| Compound | Space group | Case | Theory | Remark | E(-/0) - E_VBM [eV] |
|---|---|---|---|---|---|
| Na₂HgO₂ | I4/mmm | C-on-O substitution | ML-r²SCAN with HSE06 band edges | further charges may be stable | 2.81 |
| Zn2SnGeAs4 | I-4 | As vacancy | ML-hybrid DFT (HSE06) | further charges may be stable | 0.55 |
| PtV₅F₂₄ | P1̄ | Pt interstitial | ML-hybrid DFT (HSE06) | further charges may be stable | 2.77 |
| InP (indium monophosphide) | F4̄3m | Cr-on-In substitution | ML-DD-RSH-CAM | further charges may be stable | 0.91 |
| In₂NP | P4̄m2 | P antisite on the In site | ML-r²SCAN with HSE06 band edges | further charges may be stable | 1.15 |
| SrYF₅ | C2/c | Li-on-Sr substitution | ML-hybrid DFT (HSE06) | further charges may be stable | 1.27 |
| Bi₂GeO₅ | Cmc2₁ | N-on-O substitution | ML-hybrid DFT (HSE06) | further charges may be stable | 1.20 |
| Ba₂Nb₂O₇ | Cmc2₁ | Cl-on-O substitution | ML-r²SCAN with HSE06 band edges | further charges may be stable | 3.99 |
| ordered Mg₀.₂₅Zn₀.₇₅Se | P4̄3m | Zn vacancy | ML-hybrid DFT (HSE06) | further charges may be stable | 0.83 |
| Cu₂HgSiSe₂S₂ | Fmm2 | Al-on-Si substitution | ML-r²SCAN with HSE06 band edges | further charges may be stable | 0.04 |
| Ca₃Ga₃SbSi₂O₁₄ | P321 | Al-on-Si substitution | ML-r²SCAN with HSE06 band edges | further charges may be stable | 1.46 |
| AgCdInSe₃ | Cm | N-on-Se substitution | ML-DD-RSH-CAM | further charges may be stable | 0.17 |
| Na₃Ag₃W₂O₆F₆ | R3̄ | P-on-W substitution | ML-hybrid DFT (HSE06) | further charges may be stable | 0.94 |
| La₃CuSnSe₇ | P6₃ | Zn-on-Sn substitution | ML-DD-RSH-CAM | further charges may be stable | 0.46 |
| In₂Se₂S | I4₁md | P-on-S substitution | ML-DD-RSH-CAM | further charges may be stable | 1.73 |
| ordered Mg₀.₅Zn₀.₅S | Pmc2₁ | Zn antisite on the S site | ML-r²SCAN with HSE06 band edges | further charges may be stable | 3.38 |
| Y₃CuGeTe₇ | P6₃ | Y antisite on the Ge site | ML-r²SCAN with HSE06 band edges | further charges may be stable | 0.09 |
| YB₃O₆ (yttrium metaborate) | Ibam | Mn-on-Y substitution | ML-hybrid DFT (HSE06) | further charges may be stable | 1.58 |
| GeS₂ (germanium disulphide) | P4₂/nmc | Al-on-Ge substitution | ML-hybrid DFT (HSE06) | further charges may be stable | 0.55 |
| Sr(SCN)2 | C2/c | Li on Sr's site | ML-r²SCAN with HSE06 band edges | further charges may be stable | 1.29 |
| Zn₂SiO₄ (zinc orthosilicate) | I4̄2d | N-on-O substitution | ML-r²SCAN with HSE06 band edges | further charges may be stable | 3.12 |
| Lu2Zr2O7 | C2/m | interstitial Zr | ML-hybrid DFT (HSE06) | further charges may be stable | 5.29 |
| Bi₂(SeO₃)₃ (bismuth(III) selenite) | P2₁/c | N-on-O substitution | ML-hybrid DFT (HSE06) | further charges may be stable | 1.52 |
| KTaF6 | R-3 | Ta on K's site | ML-r²SCAN with HSE06 band edges | further charges may be stable | 7.51 |